A fitted model's guesses for real and hypothetical materials (not calculations):

## Pm-3m LaMg(100) on I-4 BAsO4(100)
ML-r2SCAN+rVV10 results
remark: this method failed a lab check
work of separation: 4.3 J/m²

## Rh(100) [Fm3̄m] deposited on ZrO₂(100) [P4₂/nmc]
ML-r2SCAN+rVV10 results
remark: this method failed a lab check
work of separation: 1.8 J/m²

## Pm-3m LuPd(100) on P41212 TeO2(101)
ML-r2SCAN+rVV10 results
remark: this method failed a lab check
work of separation: 4.9 J/m²

## Cmcm CaAg(010) on P63/mmc MoSe2(0001)
ML-r2SCAN+rVV10 results
remark: this method failed a lab check
work of separation: 0.8 J/m²

## TlF(100) [Pbcm] deposited on CaSnO₃(010) [Pnma]
ML-r2SCAN+rVV10 results
remark: this method failed a lab check
work of separation: 0.7 J/m²

## Ga₂O₃(0001) [R3̄c] deposited on Sr₂Ta₂O₇(010) [Cmcm], lattice match 2
ML-r2SCAN+rVV10 results
remark: this method failed a lab check
work of separation: 1.3 J/m²

## FeAl₃Si₂(001) [Pbcn] deposited on SrHg(110) [Pm3̄m], lattice match 2
ML-r2SCAN+rVV10 results
remark: this method failed a lab check
work of separation: 1.8 J/m²

## TaN(101̄1) [P6̄m2] deposited on CaHCl(001) [P4/nmm]
ML-r2SCAN+rVV10 results
remark: this method failed a lab check
work of separation: 0.9 J/m²

## I4/mmm KrF2(112) on R-3 MgPSe3(0001)
ML-r2SCAN+rVV10 results
remark: this method failed a lab check
work of separation: 0.2 J/m²

## NbP(001) [I4₁md] deposited on Cu₂SiSe₃(010) [Cc]
ML-r2SCAN+rVV10 results
remark: this method failed a lab check
work of separation: 2.8 J/m²

## Fm-3m PbS(100) on R-3c AlF3(11-20)
ML-r2SCAN+rVV10 results
remark: this method failed a lab check
work of separation: 0.3 J/m²

## GeTe(100) [Fm3̄m] deposited on Ho(0001) [P6₃/mmc]
ML-r2SCAN+rVV10 results
remark: this method failed a lab check
work of separation: 2.6 J/m²

## P-3m1 La2O3(0001) on 4H SiC(11-20)
ML-r2SCAN+rVV10 results
remark: this method failed a lab check
work of separation: 2.5 J/m²

## P42/mnm SnO2(110) on Cmcm TaB(001)
ML-r2SCAN+rVV10 results
remark: this method failed a lab check
work of separation: 2.9 J/m²

## Ru₂B₃(101̄2) [P6₃/mmc] deposited on CuS(0001) [P6₃/mmc]
ML-r2SCAN+rVV10 results
remark: this method failed a lab check
work of separation: 2.5 J/m²

## Cmcm HfSi2(010) on Fm-3m LaSe(100), fit 2
ML-r2SCAN+rVV10 results
remark: this method failed a lab check
work of separation: 2.0 J/m²

## PbTe(110) [Fm3̄m] deposited on Pb₂ZrTiO₆(110) [I4mm] [perovskite (100)]
ML-r2SCAN+rVV10 results
remark: this method failed a lab check
work of separation: 0.6 J/m²

## Pm-3m TiRu(110) on Fdd2 Ba3P4(010)
ML-r2SCAN+rVV10 results
remark: this method failed a lab check
work of separation: 2.1 J/m²

## Ba₂PCl(0001) [R3̄m] deposited on ZnGeN₂(100) [Pna2₁]
ML-r2SCAN+rVV10 results
remark: this method failed a lab check
work of separation: 0.8 J/m²

## Fd-3m LuRh2(110) on I4/mmm Ba2PbO4(112)
ML-r2SCAN+rVV10 results
remark: this method failed a lab check
work of separation: 3.3 J/m²

## Im-3m Li(100) on Cmc21 Si2N2O(010)
ML-r2SCAN+rVV10 results
remark: this method failed a lab check
work of separation: 2.7 J/m²

## MnBi(101̄0) [P6₃/mmc] deposited on TiSi₂(001) [Fddd]
ML-r2SCAN+rVV10 results
remark: this method failed a lab check
work of separation: 1.5 J/m²

## BP(110) [F4̄3m] deposited on Li₃TaO₄(001) [C2/c]
ML-r2SCAN+rVV10 results
remark: this method failed a lab check
work of separation: 1.0 J/m²

## InGaO₃(112̄0) [P6₃/mmc] deposited on SrSnO₃(010) [Pnma]
ML-r2SCAN+rVV10 results
remark: this method failed a lab check
work of separation: 2.2 J/m²